# Neural-network predictions (not simulated directly)

With ML-r2SCAN+rVV10 shifted to the HSE06 gap, we obtain for monoclinic ZnN<sub>2</sub>I<sub>2</sub> (space group C2/m, #12) a long-wavelength refractive index of 1.91.